The numbers that follow are not calculations or measurements: all are machine-learned estimates of what the specified method would give. Some random noise has been added.

If estimated r2SCAN is used for substitutional Be at the boundary between Si(001) and a film of RhGa (relaxed from COD 1540930) (remark: an idealized interface), the resulting best-site segregation energy is -2.26 eV.
With exchange and correlation described by estimated r2SCAN, the dopant segregation energy (positive if the dopant prefers the semiconductor interior to every interface site) for one Cl atom in an interstitial position at the interface between amorphous Sc0.9Si0.1O1.55 and Ge(001) (remark: an idealized interface; a learned potential made the glass) is about -3.0 eV.
The segregation energy (final minus initial energy as the dopant leaves the semiconductor interior for the best interface site) obtained with estimated r2SCAN for an interstitial vanadium atom at the interface of PtIn2 on Ge(001) (remark: an idealized interface) is -2.4 eV.
In this work, the best-site segregation energy for Ti at an interstitial site sitting between the PtIn2 film and the Si(111) surface (remark: an idealized interface) at the estimated r2SCAN level is -1.85 eV.
Entry for an interstitial Pd atom at the ZrPt3/Ge(110) interface (remark: an idealized interface): estimated r2SCAN best-site segregation energy (interface minus semiconductor interior) = about -1.6 eV.
Checked the estimated r2SCAN interface segregation energy for one N atom in an interstitial position at the interface between V3Sn and Si(111) (remark: an idealized interface) and got -1.5 eV.
For a single Li interstitial at the boundary between Ge(111) and a film of V3Pt (relaxed from COD 1538794) (remark: an idealized interface), estimated r2SCAN gives the bulk-to-interface segregation energy as -0.7 eV.
The table lists the estimated r2SCAN segregation energy per dopant atom for In on the Si sublattice at the buried interface of YGe-covered Si(111) (remark: an idealized interface) as -1.3 eV.
The estimated r2SCAN prediction for the segregation energy (negative when the best interface site is more stable than a site inside the semiconductor) of a single Hf interstitial where Ir2Si meets Si(110) (remark: an idealized interface) is -3.3 eV.
For the Ru_i defect where NiGa meets Si(001) (remark: an idealized interface), the minimum segregation energy (interface minus semiconductor interior, at the most favourable site) expected from estimated r2SCAN is -3.09 eV.
The predicted segregation energy (negative when the best interface site is more stable than a site inside the semiconductor) for one Au atom in an interstitial position sitting between the ScSi film and the Si(111) surface (remark: an idealized interface), using estimated r2SCAN, is about -1.6 eV.
Note on interstitial Na at the interface between amorphous Hf2La2O7 and Si(001) (remark: an idealized interface; a learned potential made the glass): bulk-to-interface segregation energy with estimated r2SCAN is -2.7 eV.
Entry for the Pt interstitial in the interfacial region of V3Si/Si(110) (remark: an idealized interface): estimated r2SCAN segregation energy = -2.5 eV.
Q: What is the estimated r2SCAN segregation energy per atom (most stable interface position minus a position inside the semiconductor) for the amorphous Dy0.6Hf0.4O1.7/SiGe3(001) interface with interstitial Sc (remark: an idealized interface; a learned potential made the glass)? A: -6.1 eV.
For the Ti interstitial at the interface of SiGe(110) with an overlayer of Cr3Si (remark: an idealized interface), estimated r2SCAN gives the interfacial segregation energy as -2.9 eV.
We report the estimated r2SCAN segregation energy for interstitial Nb sitting between the La (fcc) film and the Si(110) surface (remark: an idealized interface) as -2.28 eV.
For a system consisting of Zn on the Si sublattice sitting between the TiAl2 film and the Si(111) surface (remark: an idealized interface), the estimated r2SCAN dopant segregation energy (positive if the dopant prefers the semiconductor interior to every interface site) is -2.4 eV.
